Surrogate-model predictions

Migration of the As_Nb–Vac_Nb pair in bcc Nb was studied in estimated r2SCAN, where its migration barrier equals 1.09 eV.
The antimony-fluorine pair (Sb_Si–F_i) in low quartz (SiO2) was studied in ML-HSE06 (remark: shallow levels aren't counted), where its (0/1+) level relative to the valence band maximum equals 0.33 eV.
The arsenic-lanthanum pair (As_Hf–La_Hf) in m-HfO2 was studied in ML-estimated HSE06, where its binding energy for neutral defects (energy released on pairing) equals 3.53 eV.
The titanium-manganese pair (Ti_Mg–Mn_i) in periclase (MgO) was studied in ML-estimated HSE06, where its binding energy for Ti_Mg¹⁺ + Mn_i²⁺ ⇌ (Ti_Mg-Mn_i)³⁺ (energy released on pairing) equals -0.5 eV.
Within ML-estimated HSE06, vanadium migration by the interstitial mechanism in ZrO2 [P21/c] (monoclinic, charge +3) is found to have a migration barrier of 2.32 eV.
The tellurium-sodium pair (Te_As–Na_i) in zinc-blende GaAs was studied in ML-HSE06, where its binding energy for Te_As¹⁺ + Na_i¹⁺ ⇌ (Te_As-Na_i)²⁺ (energy released on pairing) equals -0.34 eV.
The tungsten-vacancy pair (W_Hf–Vac_Hf) in ordered Hf0.5Zr0.5O2 [Pc] (alloy in an ordered configuration) was studied in ML-predicted HSE06 (remark: shallow levels aren't counted), where its (1+/2+) level's depth below the conduction band minimum equals 4.54 eV.
Within estimated HSE06, the gallium-tin pair (Ga_O–Sn_Al) in alpha-Al2O3 [R-3c] (remark: shallow levels aren't counted) is found to have a (0/1+) level relative to the valence band maximum of 3.48 eV.
Within estimated HSE06, interstitial Ga next to interstitial vanadium (V, which isn't a vacancy) in zinc-blende GaP [F-43m] is found to have a binding energy for Ga_i¹⁺ + vanadium_i¹⁺ ⇌ (Ga_i-vanadium_i)²⁺ (energy released on pairing) of 0.48 eV.
Within ML-predicted HSE06, the bromine-zinc pair (Br_Se–Zn_W) in 2H-WSe2 is found to have a binding energy for Br_Se¹⁺ + Zn_W³⁻ ⇌ (Br_Se-Zn_W)²⁻ (energy released on pairing) of 1.6 eV.
Within surrogate HSE06, the silicon-yttrium pair (Si_O–Y_Ga) in monoclinic Ga2O3 is found to have a binding energy for Si_O¹⁺ + Y_Ga⁰ ⇌ (Si_O-Y_Ga)¹⁺ (energy released on pairing) of 0.25 eV.
The calcium-iron pair (Ca_Zn–Fe_i) in wurtzite ZnO was studied in ML-predicted HSE06, where its binding energy for Ca_Zn⁰ + Fe_i²⁺ ⇌ (Ca_Zn-Fe_i)²⁺ (energy released on pairing) equals 0.18 eV.
Within surrogate r2SCAN, W migration by the interstitial mechanism in SnO2 [P42/mnm] (rutile, charge +1) is found to have a migration barrier of 1.11 eV.
N on P's site next to Ti on In's site in zinc-blende InP [F-43m] was studied in ML-HSE06, where its binding energy for N_P⁰ + Ti_In⁰ ⇌ (N_P-Ti_In)⁰ (energy released on pairing) equals 0.13 eV.
Within ML-predicted r2SCAN, migration of the K_C–Vac_C pair in diamond-cubic C (1+ charge state) is found to have a migration barrier of 8.36 eV.
Within ML-predicted HSE06, the indium-carbon pair (In_Ti–C_i) in anatase (TiO2) is found to have a binding energy for n-type limit, EF = Ec (energy released on pairing) of 0.15 eV.
Within surrogate HSE06, the barium-nitrogen pair (Ba_Ga–N_As) in CuAu-type In0.5Ga0.5As (alloy in an ordered configuration) (remark: shallow levels aren't counted) is found to have a (1-/0) level relative to the valence band maximum of 0.26 eV.
Hf migration by the vacancy mechanism in Sc2O3 [Ia-3] (bixbyite, on Sc's site, paired with a vacancy of Sc, charge -2) was studied in ML-predicted r2SCAN, where its migration barrier equals 2.95 eV.
Within ML-HSE06, the vacancy-iron pair (Vac_Hf–Fe_i) in hafnon (HfSiO4) (remark: shallow levels aren't counted) is found to have a (3-/2-) level relative to the valence band maximum of 4.19 eV.
The lithium-carbon pair (Li_Be–C_i) in wurtzite BeO [P63mc] was studied in ML-estimated HSE06 (remark: shallow levels aren't counted), where its (3-/1-) level relative to the valence band maximum equals 7.01 eV.
The palladium-fluorine pair (Pd_Si–F_i) in Si-I was studied in surrogate HSE06 (remark: shallow levels aren't counted), where its (1-/0) level relative to the valence band maximum equals 0.87 eV.
Within ML-r2SCAN, migration of the F_Ti–Vac_Ti pair in rock-salt TiC is found to have a migration barrier of 4.65 eV.
Within ML-predicted r2SCAN, diffusion of interstitial palladium in diamond-cubic Ge (1+ charge state) is found to have a migration barrier of 0.12 eV.
The lithium-rhenium pair (Li_In–Re_In) in indium gallium zinc oxide InGaZnO4 [P2/m] (alloy in an ordered configuration) was studied in ML-estimated HSE06 (remark: shallow levels aren't counted), where its (1-/0) level relative to the valence band maximum equals 2.85 eV.
Within ML-HSE06, Ca on Ga's site next to interstitial K in wurtzite GaN [P63mc] (remark: shallow levels aren't counted) is found to have a (0/1+) level relative to the valence band maximum of 0.21 eV.
Interstitial C next to interstitial Mn in 4H-SiC [P63mc] was studied in ML-predicted HSE06 (remark: shallow levels aren't counted), where its (0/1+) level relative to the valence band maximum equals 2.09 eV.
Within ML-estimated r2SCAN, migration of the Cd_Si–Vac_Si pair in orthorhombic NiSi is found to have a migration barrier of 1.96 eV.
The gallium-strontium pair (Ga_O–Sr_La) in hexagonal La2O3 [P-3m1] was studied in ML-estimated HSE06 (remark: shallow levels aren't counted), where its (4-/3-) level relative to the valence band maximum equals 4.94 eV.
Within estimated HSE06, S migration by the vacancy mechanism in Si2N2O [Cmc21] (orthorhombic, on N's site, paired with a vacancy of N, charge -2) is found to have a migration barrier of 4.94 eV.
Cl on S's site next to W on Mo's site in 2H-MoS2 [P63/mmc] was studied in estimated HSE06, where its binding energy for Cl_S⁰ + W_Mo⁰ ⇌ (Cl_S-W_Mo)⁰ (energy released on pairing) equals 0.06 eV.
Within ML-estimated HSE06, Be on Y's site next to N on O's site in cubic Y2O3 [Ia-3] is found to have a binding energy for EF = Ev + Eg/2 (energy released on pairing) of 0.21 eV.
The lanthanum-strontium pair (La_Cu–Sr_Cu) in cuprite Cu2O was studied in ML-predicted HSE06, where its binding energy for La_Cu¹⁺ + Sr_Cu¹⁺ ⇌ (La_Cu-Sr_Cu)²⁺ (energy released on pairing) equals -0.12 eV.